formula; symmetry; functional; remark; result
HfTaNbIr; I4/mmm; ML-DFT-r2SCAN; -; optical reflectivity R at 450 nm 56.2 %
ScRh6Al5; Cmmm; ML-DFT-r2SCAN; probably metallic, and in good metals electrons carry most of the heat; minimal lattice thermal conductivity (k_min) 1.31 W/m·K
Si8H20Br2CoO6; P-1; ML-r²SCAN+rVV10 shifted to the HSE06 gap; -; direct contribution to the absorption coefficient at 589 nm 0.0 per μm
La4Al2CoCu; I-4; ML-DFT-r2SCAN; -; elastic tensor component C12 35 GPa
YAg4Ga2Al; R-3m; ML-DFT-r2SCAN; -; interband imaginary permittivity ε″ at 5 eV 4.77
Sc4Si4Ru5Au; Pmm2; ML-DFT-r2SCAN; -; ρλ product along the best axis 14.5 ×10⁻¹⁶ Ω m²
CoCr2(PO4)3; R3m; ML-r²SCAN+U; -; estimated volume deformation potential of the band gap aV -1.31 eV
Na4PbP2Se8; Ibam; ML-r²SCAN + SOC; -; valence-band linear Rashba/Dresselhaus spin-splitting coefficient 0.0000 eV Å
Al4GeSiTe2; I-42m; ML-r²SCAN+rVV10; -; mass density 3.69 g/cc
LiNpH2Cl8; P-1; ML-r²SCAN+rVV10 shifted to the HSE06 gap; -; direct contribution to the absorption coefficient at 589 nm 0.0 per μm
Ti2Cr6Si6B; P3m1; ML-DFT-r2SCAN; -; interband imaginary permittivity ε″ at 3 eV 17.1
zinc metaborate; Pc; ML-r²SCAN+rVV10; -; cell volume per atom 8.22 A^3/atom